Learned estimates of DFT results for possibly hypothetical materials (not calculations).

We ran ML-r2SCAN meta-GGA on CaCuO₂ (space group Pmc2₁) and found that its orientation-averaged linear expansion coefficient α(300 K) is 11 ×10⁻⁶ K⁻¹.
We ran ML-RPBE on a (010) slab of C₁₅H₂₀N₂O₂ (space group P1) and found that its N adsorption energy (RPBE) is 2.3 eV.
When an amorphous SiO₂/HfO₂ stack with a layer of titanium oxide is calculated with ML-r2SCAN meta-GGA (remark: a learned potential made the glass; this method failed a lab check; the HfO2 is largely crystalline), the change in threshold voltage is -0.09 V.
When Bi (0001)/La-terminated X1 oxyorthosilicate-type La₂SiO₅ (010) is calculated with ML-r2SCAN+rVV10 with HSE06 band edges, the φBn is 2.9 eV.